Approximate values from a learned model for possibly hypothetical materials (not first-principles results).

compound, space group, case, theory, remark, transition level above valence band (+1/0) [eV]
LaCuSeS, P21/c, S on Se's site, ML-r2SCAN+rVV10 with HSE06 band edges, further charges may be stable, 0.01